Surrogate-model predictions

estimated r²SCAN run on SiC in F-43m, As migration by the interstitial mechanism, 3C, charge -1 finished: migration barrier = 1.79 eV
estimated HSE run on monoclinic HfO2 in P21/c, interstitial N next to interstitial vanadium (V, which isn't a vacancy) finished: binding energy (positive if they attract) (N_i(+2) + vanadium_i(+3) → N_i–vanadium_i(+5)) = -1.08 eV